crystal; space group; case; method; remark; result
MgP3Te; P21; -; ML-HSE06; -; predicted band gap 1.36 eV
CsSmSiS4; P212121; -; ML-r2SCAN and r2SCAN+rVV10; -; electronic permittivity 4.31
TiAl(101) on LaScO3(010) (orthorhombic perovskite structure); -; -; ML-r2SCAN+rVV10 with HSE06 band edges; -; electron barrier 2.10 eV
Al4Ga4PdPt; C2/m, no. 12; -; ML-r²SCAN; -; shear modulus 36.3 GPa
I4/m Ti4O5(101) on P63/mmc MoSe2(0001); -; -; ML-r2SCAN+rVV10; this method failed a lab check; work of separation 1.47 J/m²
In3PtSr2; Cm, no. 8; -; ML-r²SCAN; -; formation energy -0.69 eV/atom
Hf5Se22Si4Sr4; C2/m, no. 12; neutral selenium monovacancy, in the selenium-rich limit; ML-r²SCAN; -; formation energy 1.98 eV
C21H13CuF2N2S; P-1, no. 2; -; ML-r2SCAN+rVV10; -; electron effective mass 5.7 m_e